This document contains no calculations or measurements, only machine-learned estimates of what each named method would give. Some random noise has been added.

The estimated r2SCAN+rVV10 prediction for the relaxed separation work (lower of the values for leaving the impurity on the film or on the substrate) of Cu(111) bonded to Al-ended 211 MAX-type Nb2AlC(0001) with O impurities at 6.7e14 cm⁻² in between (remark: this method has passed no lab check, and failed one on pairs that react) is 2.2 J/m2.
Modelling the interface between Au(001) and C-ended tungsten carbide-type WC(0001) containing 6.8 atoms of O per square nanometre (remark: this method has passed no lab check, and failed one on pairs that react) with estimated r2SCAN+rVV10, one finds that the relaxed work of adhesion is about 0.8 J/m2.
For the relaxed work of separation (impurity left on the energetically preferred surface) for the Au(111)-on-TiSi(001) (FeB structure) interface carrying 4.2 atoms of Al per square nanometre (remark: not checked against measurements), the estimated r2SCAN value is about 2.19 J/m2.
As for the Au(111)/B-type pentoxide-type Nb2O5(111) interface after the addition of 1.4e15 atoms/cm² of Cl (remark: this method failed a lab check: a work of adhesion's change between two substrates), the work of separation with estimated r2SCAN+rVV10 comes out at about 0.56 J/m2.
Turning to Cr(110) deposited over 5.0e14 atoms/cm² of Cl on Ta2O5(111) (B-type pentoxide structure) (remark: not checked against measurements), the estimated r2SCAN relaxed work of separation (impurity left on the energetically preferred surface) amounts to about 0.1 J/m2.
The relaxed work of separation (cost per unit area of detaching the film, with the impurity on the more favourable face) for an interface holding 4.4e14 atoms/cm² of H between W(110) and C-ended ζ-Fe2N-type W2C(110) (remark: not checked against measurements), according to estimated r2SCAN, is 3.4 J/m2.
Density functional theory with estimated r2SCAN+rVV10 puts the film-substrate work of separation (including relaxation, with the impurity remaining on the surface where it is more stable) for the AgMg(110)-on-rutile-type IrO2(100) interface carrying an amount of H equivalent to 0.42 ML (remark: this method has passed no lab check, and failed one on pairs that react) at about 3.1 J/m².
Using estimated r2SCAN+rVV10, we find that the relaxed work of separation for Pt(111)/andalusite-type Al2SiO5(001) with N impurities at 3.3e14 cm⁻² between film and substrate (remark: this method failed a lab check: a work of adhesion's change between two substrates) is 0.8 J/m².
The interfacial work of separation for Sb(0001) bonded to HfO2(-111) (baddeleyite structure) with 9.9 atoms of P per square nanometre in between (remark: this method failed a lab check: a work of adhesion's change between two substrates), according to estimated r2SCAN+rVV10, is 0.7 J/m².
The estimated r2SCAN number for the relaxed adhesion energy (work per area to split the interface, minimized over which surface keeps the impurity) of Y2SiO5(-111) (X2 oxyorthosilicate structure) coated with Ni(111), with 1.3e15 atoms/cm² of Al at the boundary (remark: not checked against measurements) is about 1.09 J/m2.
